Calculated results with some random noise added

ferroelectric orthorhombic HfO2, Sr at a Hf site by approximate HSE06 (remark: the host may rearrange around Sr_Hf(+1)) => +1/0 level relative to the VBM 0.71 eV